Machine-learning estimates, not calculations

P6₂22 TaGe₂(101̄1) covered by P6₃/mmc Re(0001) | surrogate r2SCAN+rVV10 | W_sep 3.81 J/m^2
P6̄2m Pd₂Si(112̄1) covered by Fd3̄m LiGa(110) | surrogate r2SCAN+rVV10 | W_sep 2.13 J/m^2
Pm3̄m ScRh₃(111) covered by Im3̄m Cr(111) | surrogate r2SCAN+rVV10 | W_sep 4.02 J/m^2
Pnma GdScO₃(100) covered by I4̄2d ZnSiAs₂(110) | surrogate r2SCAN+rVV10 | W_sep 1.51 J/m^2
F4̄3m GaAs(110) covered by Pm3̄m LaB₆(111) | surrogate r2SCAN+rVV10 (remark: this method failed a lab check: work of separation) | W_sep 0.85 J/m^2
P6/mmm YGa₂(0001) covered by Cmcm FeAl₆(001) | surrogate r2SCAN+rVV10 | W_sep 2.53 J/m^2
P21212 Pd7Se4(010) on P-6m2 InSe(0001) | surrogate r2SCAN+rVV10 (remark: this method failed a lab check: work of separation) | W_sep 0.72 J/m^2
I4/mcm W₂B(101) covered by Pnma PdGe(101) | surrogate r2SCAN+rVV10 | W_sep 3.67 J/m^2
CoAl(110)/Sn-terminated Ti₂SnC(0001) (211 MAX type) | surrogate r2SCAN+rVV10 (remark: this method has passed no lab check, and failed one on pairs that react) | W_sep 2.68 J/m^2
Pm3̄m LaMg(111) covered by P3̄m1 Ta₂C(0001) | surrogate r2SCAN+rVV10 | W_sep 2.63 J/m^2
P3₁21 AlPO₄(0001) covered by P6₃/mmc CuS(0001) | surrogate r2SCAN+rVV10 (remark: this method failed a lab check: work of separation) | W_sep 0.73 J/m^2
I4/mmm Mn2Au(001) on Pm-3m MgAg(111) | surrogate r2SCAN+rVV10 | W_sep 2.28 J/m^2
I4/m Nb₅Se₄(110) covered by P6₃/mmc Cr₂AlC(0001) | surrogate r2SCAN+rVV10 | W_sep 2.62 J/m^2
I4/m XeIF₇(001) covered by Fm3̄m Co(100) | surrogate r2SCAN+rVV10 (remark: this method failed a lab check: work of separation) | W_sep 0.36 J/m^2
CuPd(110)/ZrSiO₄(101) (zircon type) | surrogate r2SCAN+rVV10 (remark: this method failed a lab check: a work of adhesion's change between two substrates) | W_sep 1.3 J/m^2
P6222 TaGe2(10-10) on Im-3m Li(100) | surrogate r2SCAN+rVV10 | W_sep 2.11 J/m^2
Fm3̄m Pt(100) covered by P6₃/mmc ScTe(101̄3) | surrogate r2SCAN+rVV10 | W_sep 4.15 J/m^2
P4/nmm BiOF(001) on P21/c Ba2TiO4(001) | surrogate r2SCAN+rVV10 | W_sep 0.59 J/m^2
Cmcm InBr(010) covered by P6₃/mmc K₃Bi(0001) | surrogate r2SCAN+rVV10 | W_sep 0.47 J/m^2
Pm3̄m RuAl(111) covered by Fm3̄m Au(100) | surrogate r2SCAN+rVV10 | W_sep 3.34 J/m^2
Pm3̄m NbIr₃(110) covered by Im3̄m Nb(110) | surrogate r2SCAN+rVV10 | W_sep 5.71 J/m^2
Pnma YScO3(100) on Fm-3m AgCl(100) | surrogate r2SCAN+rVV10 | W_sep 0.86 J/m^2
I41md NbAs(103) on Pm-3m LaMg(100) | surrogate r2SCAN+rVV10 | W_sep 2.36 J/m^2
Pm3̄m CsPbF₃(100) covered by Ibam V₆Si₅(010) | surrogate r2SCAN+rVV10 (remark: this method failed a lab check: work of separation) | W_sep 1.19 J/m^2